| compound | symmetry | system | functional | remark | result |
|---|---|---|---|---|---|
| film of C (100) [Fd-3m] on BeS (110) [F-43m] | - | - | ML-r²SCAN+rVV10 with HSE06 band edges | - | VBM of C relative to BeS 1.45 eV |
| Sb2GaAlO6 | P21/c | temperature: 300 | ML-r2SCAN | - | mean κ_lat at room temperature with no phonon–isotope scattering (r2SCAN phonon BTE) 3.3 W/(m·K) |
| Cs2NaBiF6 | Fm-3m | - | ML-r2SCAN | - | static dielectric constant 8.9 |
| Hf on InGaAs2(001) | - | - | ML-r2SCAN | - | specific interfacial energy -0.75 J m⁻² |
| SnB4S7 | Pmn21 | - | ML-r2SCAN | - | mean κ_lat at room temperature with no phonon–isotope scattering (r2SCAN phonon BTE) 4.8 W/(m·K) |
| Hf2SiO6 | P21/c | - | ML-r2SCAN | - | modulus of rigidity (G) 93 GPa |
| CoPd2Pt2 | I4/mmm | - | ML-r2SCAN | - | predicted band gap E_g 0.00 eV |
| MgGaAlS4 | I-4 | - | ML-r²SCAN+rVV10 | - | static dielectric constant 7.2 |
| TiAl(101) on Ni2Si(100) (Co2Si structure) | - | - | ML-r²SCAN+rVV10 | this method failed a lab check | ideal work of separation (W_sep) 3.87 J m⁻² |
| Rb3La2BiSe6 | C2/m | - | ML-r²SCAN and r²SCAN+rVV10 | - | static dielectric constant 16.0 |
| amorphous Ge33Sb37Te30 | - | - | ML-r²SCAN+rVV10 | a learned potential made the glass | dens. 5.77 g/cm3 |
| film of K2O (111) [Fm-3m] on MoSe2 (0001) [P63/mmc] | - | - | ML-r²SCAN+rVV10 with HSE06 band edges | - | VBM of K2O relative to MoSe2 0.38 eV |
| Ni alloyed with F (T = 650 K) | - | - | ML-r2SCAN | - | grain-boundary segregation free energy ΔG_seg -1.45 eV |
| Fd-3m TiW(100) [bcc (100)] on P-4m2 InGaAs2(100) [zincblende (110)] | - | - | ML-r²SCAN+rVV10 with HSE06 band edges | this method failed a lab check | φ_Bn 0.06 eV |
| TlCrF6 | R-3 | - | ML-HSE06 | - | high-frequency dielectric constant ε_∞ 2.67 |
| La2Y2ZnIn2Pt | P-3m1 | - | ML-r2SCAN | - | enthalpy of formation -0.70 eV atom⁻¹ |
| KNaBi2S4 | Pm | - | ML-r²SCAN+rVV10 | without LO-TO splitting | maximum zone-center phonon frequency (no LO-TO splitting) 276 cm-1 |
| HfSe3 | P21/m | - | ML-r²SCAN and r²SCAN+rVV10 | - | high-frequency dielectric constant ε_∞ 9.5 |
| Sr2Nb5O9 (001) [P4/mmm]/La2O3 (0001) [P-3m1] interface | - | - | ML-r²SCAN+rVV10 | this method failed a lab check | separation work 1.21 J m⁻² |
| InGaN (In content 37.5%)/In0.1875Al0.625Ga0.1875N interface, (10−10) orientation, at the in-plane lattice constant of Al0.5625Ga0.4375N | - | - | ML-HSE06 with spin–orbit coupling | this method failed a lab check | CBM of In0.1875Al0.625Ga0.1875N relative to In0.375Ga0.625N 1.01 eV |
| In2Cu4P7PtAu2 | P-1 | - | ML-r²SCANh | without LO-TO splitting | maximum zone-center phonon frequency (no LO-TO splitting) 428 cm-1 |
| 1L WSSe (Se side down)/Sn (101) interface | - | - | ML-r²SCAN+rVV10 with HSE06 band edges | this method failed a lab check | φ_Bn 1.10 eV |
| InAlAs (In content 87.5%)/In0.625Al0.25Ga0.125Sb interface, (001) orientation, at the in-plane lattice constant of AlP0.3125Sb0.6875 | - | - | ML-HSE06 with spin–orbit coupling | this method failed a lab check | CBM of In0.625Al0.25Ga0.125Sb relative to In0.875Al0.125As 0.74 eV |
| Rb5KTe3 | C2/c | - | ML-r²SCAN+rVV10 | - | hole eff. mass 7.0 m_0 |